Estimates for ideal, clean interfaces

TiN(001)–LiF(110) (rock salt structure) interface
functional: ML-estimated r2SCAN+rVV10
remark: this method failed a lab check: a work of adhesion's change between two substrates
W_sep: 0.68 J/m²

PtGe2(010)/Ra(110)
functional: ML-estimated r2SCAN+rVV10
W_sep: 1.78 J/m²

I41/amd LuPO4(100) on P3121 Te(10-10)
functional: ML-estimated r2SCAN+rVV10
W_sep: 0.33 J/m²

LaMg2(100)/InAs(100)
functional: ML-estimated r2SCAN+rVV10
remark: this method failed a lab check: work of separation
W_sep: 2.77 J/m²

Cu2CdGeTe4(001)/Sr3Ti2O7(001)
functional: ML-estimated r2SCAN+rVV10
W_sep: 0.58 J/m²

Sn(100)/HgCdO2(100)
functional: ML-estimated r2SCAN+rVV10
remark: this method failed a lab check: work of separation
W_sep: 0.89 J/m²

BaAu2O4(101)/MgV2O6(001)
functional: ML-estimated r2SCAN+rVV10
W_sep: 1.29 J/m²

Ti2O(10-10)/AlP(111)B
functional: ML-estimated r2SCAN+rVV10
remark: this method failed a lab check: work of separation
W_sep: 3.4 J/m²